# ML estimates for possibly hypothetical materials

Within ML-r2SCAN with HSE06 band edges, interstitial nitrogen in NaScMoN6 (P-1) (remark: further charges may be stable) is found to have a transition level above valence band (0/-1) of 1.50 eV.